These calculated values have been blurred a little, so none is exact

compound	space group	case	functional	remark	result
4H-SiC	-	1NN complex of O at an interstitial site with B occupying one C site	approximate HSE06	-	transition level above valence band (+2/+1) 0.14 eV
monoclinic HfO2	-	Mg_Hf-W_Hf complex	approximate HSE06	-	association energy for Mg_Hf(-2) + W_Hf(0) → Mg_Hf–W_Hf(-2) 0 eV
wurtzite GaN	P63mc	carbon replacing a nitrogen atom	approximate HSE06	the host may rearrange around C_N(+3)	transition level above valence band (+3/+1) -0.2 eV
rutile GeO2	-	Sb_int carrying total charge +3	approximate HSE06	-	long-range migration barrier (in all three dimensions) 2.41 eV
monoclinic ZrO2	P21/c	Sr at a site normally held by Zr with the N_O substitutional defect as its nearest neighbour	approximate HSE06	-	energy lowering upon pairing, N_O(+4) + Sr_Zr(-2) → N_O–Sr_Zr(+2) 2.61 eV